Estimates, from a fitted model

In what follows, the ML-estimated Debye temperature of S0.1Te0.9 is taken as 163 kelvins.
As a reference point, GdCu4B3O10 has an ML-estimated low-frequency dielectric constant of 6.7.
Specification: ML-estimated E_g of MoSe0.9Te0.1O6, 2.87 eV
Meanwhile, the ML-estimated band gap energy of Al0.8In0.2P is 2.88 electron-volts.
Regarding Ba0.8Sr1.2ZnWO6, its ML-estimated band gap E_g is 3.62 eV.
The ML-estimated melting point T_m of Rb3GdCl6 [Fm-3m] takes the value 1018 K.
material=FeY (P6_3mc), property=ML-estimated thermal conductivity, value=7.3 W/(m K)
Right, the ML-estimated modulus of compression of CsBr2 is 9.3 GPa.